formula  symmetry  system  method  remark  result
MgCo6As3P  P-6m2  -  ML-DFT (r2SCAN)  -  plasma frequency ωp 1.93 eV
AlxGa1−xAs (x = 0.0625)/GaAs interface grown on AlP(001)  -  -  ML-HSE06 with spin–orbit coupling  this method failed a lab check  conduction band lineup (GaAs measured from Al0.0625Ga0.9375As) -0.02 eV
cubic Sr-Mn-Sn compound Sr3Mn4Sn4(110) slab  I-43m, #217  -  ML-DFT (r2SCAN)  -  E_vac − EF 2.85 eV
a-SiO2/TiO_x/a-HfO2  -  -  ML-DFT (r2SCAN)  a learned potential made the glass; this method failed a lab check; the HfO2 is largely crystalline  ΔVt -0.090 V
ZnRh2PdCo  P4/mmm  -  ML-DFT (r2SCAN)  -  plasma frequency ωp 5.02 eV
tetragonal CuGaS2(103) covered by cubic YNi2(100)  -  -  ML-r2SCAN+rVV10  this method failed a lab check  ideal work of separation 2.88 J/m^2
monoclinic K2SbBr5  C2, #5  -  ML-hybrid DFT (HSE06)  -  estimated band gap Eg 2.88 eV
monoclinic titanium niobium vanadium oxide TiNbVO6  Pm, #6  -  ML-DD-r2SCANH with spin-orbit coupling  -  estimated band gap Eg 2.15 eV
glassy (La2O3)0.304(TiO2)0.551(Sc2O3)0.145  -  -  ML-r2SCAN+rVV10  a learned potential made the glass  ΔE_form -3.65 eV/atom
AlAs0.1875P0.8125/In0.5625Al0.4375P on GaAs(001)  -  -  ML-HSE06 with spin–orbit coupling  this method failed a lab check  conduction band lineup (In0.5625Al0.4375P measured from AlAs0.1875P0.8125) 0.44 eV
monoclinic calcium titanium aluminum oxide Ca4TiAl2O9  C2, #5  -  ML-DFT (r2SCAN)  without LO-TO splitting  top zone-centre optical mode 821 cm^-1
cubic erbium magnesium telluride Er2MgTe4  Fd-3m, #227  -  ML-r2SCAN and r2SCAN+rVV10  -  total (electronic + ionic) dielectric constant 12.7
NiAl2O4  Pnn2  -  ML-DFT (r2SCAN)  -  ion-clamped dielectric constant 3.64
orthorhombic C7H4Cu2N6  P2_12_12_1, #19  -  ML-DFT (r2SCAN)  -  conduction-band effective mass 6.3 m0
monoclinic GeO2 (germanium dioxide)  P2_1/c, #14  N atom occupying an O lattice site  ML-r2SCAN with HSE06 band edges  further charges may be stable  ε(-/0) − Ev 2.60 eV
orthorhombic Ca2Sn (dicalcium stannide)  Pnma, #62  -  ML-DFT (r2SCAN)  -  optical dielectric constant calculated with r2SCAN 14.4